All values below are estimates from a machine-learned model of what the named method would give, not calculations or measurements. Some random noise has been added.

For an interstitial Hf atom attached to a dopant-vacancy complex of composition SbV in germanium, the attachment energy (one extra neutral interstitial joining a neutral cluster, positive if bound) at the ML-HSE06 level of theory is 2.7 eV.
ML-HSE06 complex binding energy (sum of the two neutral formation energies minus that of the neutral pair) for the first-neighbour pair formed by substitutional Na on the Ge site and one Ni atom in an interstitial position in SiGe: 2.65 eV.
Note on a pair of adjacent defects in silicon comprising the Ag-on-Si substitution and an extra vanadium atom between lattice sites: binding energy (neutral pair relative to its separate neutral parts, positive if bound) with ML-HSE06 is 1.6 eV.
For reference, the ML-HSE06 binding energy (neutral pair relative to its separate neutral parts, positive if bound) for a defect pair in SiGe (F-43m) with the Ta_i defect next to Cu on the Si sublattice is 2.3 eV.
We report the ML-HSE06 defect-pair binding energy (all species neutral, positive for attraction) for the Au-on-Ge substitution in the first coordination shell of a single Ag atom replacing Si in SiGe, ordered as zinc blende (the real alloy is random) as 1.1 eV.
Next is As occupying one Ge site paired with the Hf_Ge substitutional defect at nearest-neighbour distance in SiGe, ordered as zinc blende (the real alloy is random), where ML-HSE06 puts the pair binding energy (neutral charge states, negative if unbound) at 0.6 eV.
The ML-HSE06 value of the binding energy (drop in energy from two distant neutral defects to one neutral pair) for a single Sb atom replacing Si and Mn at an interstitial site in adjacent positions in the SiGe (F-43m) lattice is about -0.1 eV.
For the pair binding energy (neutral charge states, negative if unbound) of a defect pair in germanium with interstitial O next to the Se_Ge substitutional defect, ML-HSE06 yields 0.4 eV.
For the F_i defect added to a single C4V defect in Si, the ML-HSE06 neutral-interstitial binding energy is 1.4 eV.
We report the ML-HSE06 binding energy (energy released when two neutral defects form a neutral pair) for an extra O atom between lattice sites and substitutional Hf on the Ge site side by side in SiGe (F-43m) as 1.7 eV.
Here the trap binding energy (last interstitial only, all species neutral, positive if trapped) for the complex formed when a single S interstitial joins the Ga2V complex in silicon is given by ML-HSE06 as about 5.6 eV.
Going by ML-HSE06, the neutral-state binding energy for a complex of a single Re atom replacing Si and substitutional F on the Si site at nearest-neighbour separation in Si (Fd-3m) should be 2.1 eV.
